According to ML-r²SCAN, trigonal AgLiNaP in #147 has an ion-clamped dielectric constant of 10.
At the ML-r²SCAN level, tetragonal Bi$_{2}$AcO$_{4}$I in #123 (remark: without LO-TO splitting) shows a highest phonon wavenumber at q = 0 (without LO–TO splitting) of 500 1/cm.